C$_3$H$_3$O$_3$N$_2$Br (P2$_1$/m) was studied in ML-r2SCAN, where its electronic permittivity equals 2.94. Substitutional lithium on the zinc site in copper zinc silicon sulfide (I-42m) (at the defect's most favorable μ limit) was studied in ML-r2SCAN with HSE06 band edges (remark: further charges may be stable), where its formation energy with Fermi level in mid gap equals -0.39 eV. Zn$_9$Al$_{15}$MgBa$_3$ (P-4m2) was studied in ML-r2SCAN, where its formation energy equals -0.19 eV/atom. Within ML-r2SCAN, amorphous Sr51Ge41Ta8 oxide (remark: a learned potential made the glass) is found to have a formation energy of -2.75 eV/atom. Within ML-r2SCAN, Lu6Si7As4O33 (I4/m) (remark: without LO-TO splitting) is found to have a highest zone-center phonon of 1004 cm-1. Within ML-r2SCAN, Ta–Zr–Co–C metallic glass (85 at.% Ta, 6 at.% Zr, 5 at.% Co and 4 at.% C) (remark: a learned potential made the glass) is found to have a density of 15.14 g/cm³. Co$_2$Cs$_3$Br$_8$ (R-3m) was studied in ML-r2SCAN+U+rVV10, where its formation energy equals -1.22 eV/atom. Within an ML model of a dielectric-dependent hybrid + spin-orbit coupling, the KNbO$_3$/LaInO$_3$ interface, coherently strained to (001)-oriented PrScO$_3$ (remark: this method failed a lab check) is found to have an electron barrier from the first layer into the second of 2.06 eV. a film of YFeO$_3$(110) on Si(111) was studied in ML-r2SCAN+rVV10 with HSE06 band edges, where its valence offset (film less substrate) equals -2.16 eV. BiY$_3$Se$_6$ (R-3) (at 300 kelvin) was studied in ML-r2SCAN+rVV10, where its isotopically pure lattice thermal conductivity equals 2.12 W/(m K). RhPt$_2$AgTi$_3$Mg$_8$ (P-3m1) was studied in ML-r2SCAN, where its formation energy equals -0.42 eV/atom. Y$_7$GaSi$_3$Rh$_2$ (I-43d) was studied in ML-r2SCAN, where its formation energy equals -0.80 eV/atom. Within ML-r2SCAN, a dilute Zn solute in Au (Fm-3m) is found to have a heat of solution from its element of -0.53 eV. Ni$_5$CrSb (P4/mmm) was studied in ML-r2SCAN, where its plasma frequency equals 2.95 eV. Li6CaP9Pd16Rh4 (F-43m) was studied in ML-r2SCAN, where its plasma frequency equals 2.88 eV. Within ML-r2SCAN on a learned potential's paths, Ni migration by the interstitial mechanism in TiCoNiCu (Pmmm) (path: the easiest) is found to have a migration barrier of 0.50 eV. Al$_4$CON$_2$ (I-42m) was studied in ML-r2SCAN, without spin-orbit coupling, over all directions, where its electron effective mass equals 0.37 m_e. The (1 2 1) facet of YSeS (Pnma) was studied in ML-r2SCAN, where its surface energy equals 0.53 J/m2. Within ML-r2SCAN, amorphous aluminum lutetium oxide (Al$_{0.59}$Lu$_{0.41}$O$_{1.5}$) (remark: a learned potential made the glass) is found to have a static dielectric constant of 11.1. Within ML-HSE06, V$_3$YS$_6$ (P6$_3$22) is found to have an electron effective mass of 1.93 m_e. Au$_{10}$LaSr (Pmmm) was studied in ML-r2SCAN, where its estimated band gap equals 0.00 eV. Within ML-r2SCAN+rVV10, a NbP(001)/RbTmS$_2$(0001) stack (remark: this method failed a lab check) is found to have a work of separation of 0.31 J/m². ordered Ba$_{1.5}$Sr$_{0.5}$LaTaO$_6$ (P312) was studied in ML-HSEsol, where its estimated band gap equals 5.11 eV. Within ML-r2SCAN+rVV10, amorphous indium tin tungsten oxide (Sn/(In+Sn+W) = 0.09, W/(In+Sn+W) = 0.07) (remark: a learned potential made the glass) is found to have a Young's modulus of 104 GPa. La$_9$Ge$_3$BiS$_2$N$_2$ (Cmcm) was studied in ML-r2SCAN+rVV10, where its plasma frequency equals 1.82 eV. Within ML-r2SCAN, Tb2CoGa8 (P4/mmm) is found to have a formation energy of -0.49 eV/atom. Within ML-r2SCAN+rVV10, Sr$_4$As$_2$Te (Fd-3m) (temperature: 300) is found to have a mean lattice thermal conductivity with one isotope of each element at 300 K by the Boltzmann equation in r2SCAN of 2.16 W/(m K). GaGdBa$_2$S$_5$ (P-1) was studied in ML-r2SCAN+rVV10, where its electron effective mass equals 0.67 m_e. ordered Al$_{0.5}$In$_{0.5}$Te$_{0.75}$Se$_{0.25}$ (I222) was studied in ML-r2SCAN+rVV10, where its electron effective mass equals 0.35 m_e. Within ML-r2SCAN+U, Ni$_3$MgO$_4$ (P6$_3$mc) is found to have an estimated band gap of 2.78 eV. Within ML-r2SCAN, the (0001) facet of NiMn$_3$Sc$_2$ (R-3m) is found to have a work function of 2.99 eV. a-In–Ga–Te (31 at.% In, 20 at.% Ga and 49 at.% Te) was studied in ML-r2SCAN with HSE06's shift (remark: a learned potential made the glass; this method failed a lab check), where its estimated Tauc gap equals 0.82 eV.